VHg2Pb2Se5S4 (P-1) / ML-r2SCAN and r2SCAN+rVV10 / low-frequency dielectric constant 20.1
InGa3N4 (Cm) / ML-r2SCANh / low-frequency dielectric constant 10.3
K2GeSe2S (C2/m) / ML-r2SCAN and r2SCAN+rVV10 / low-frequency dielectric constant 7.1
KMg5InO7 (Pmc21) / ML-r2SCAN+rVV10 and HSE06 / low-frequency dielectric constant 9.1
KZn(BH4)3 (R3) / ML-r²SCAN / low-frequency dielectric constant 4.82
CaNi3(SiO3)4 (R3) / ML-r2SCAN+U and HSE06 / low-frequency dielectric constant 7.8
ZnIn2SnP4 (I-4) / ML-r2SCANh / low-frequency dielectric constant 12.0
SeTe (P212121) / ML-r2SCAN and r2SCAN+rVV10 / low-frequency dielectric constant 15.7
Ag2Mg3Ga2S2F6 (P-1) / ML-HSEsol / low-frequency dielectric constant 11.9
MgMoO4 (Pbcn) / ML-r2SCANh / low-frequency dielectric constant 15.0
Rb2SCl6 (Fm-3m) / ML-r2SCAN and r2SCAN+rVV10 / low-frequency dielectric constant 6.7
Ba2HoInSe5 (Cmc21) / ML-r2SCAN and r2SCAN+rVV10 / low-frequency dielectric constant 13.3
KRbMo2O7 (P-1) / ML-r²SCAN / low-frequency dielectric constant 7.6
PuFeBi2O8 (P2/c) / ML-r2SCAN+U and HSE06 / low-frequency dielectric constant 31.4
CuGaAlO4 (P4122) / ML-r²SCAN / low-frequency dielectric constant 10.7
Ni6Sc2Al4O15 (P2/c) / ML-r²SCAN / low-frequency dielectric constant 11.2
UO2I2 (P21) / ML-r²SCAN / low-frequency dielectric constant 12.8
Ga3BAs3N (Cmc21) / ML-HSE06 / low-frequency dielectric constant 12.5
Li2SiO3 (Cmc21) / ML-HSE06 / low-frequency dielectric constant 6.03
SrMn4Al3O11 (Pbcm) / ML-r2SCAN+U and HSE06 / low-frequency dielectric constant 13.2
Ba3Y2Si3O12 (Ia-3d) / ML-r²SCAN / low-frequency dielectric constant 11.2
Sm2Cu2Hg3CO10 (P21) / ML-PBEsol+U / low-frequency dielectric constant 13.7
CaAl2C2 (P-3m1) / ML-r²SCAN / low-frequency dielectric constant 17.4
La2Ta2Zn3TeN4O8 (Pna21) / ML-r2SCAN, with HSE06's ε∞ / low-frequency dielectric constant 20.8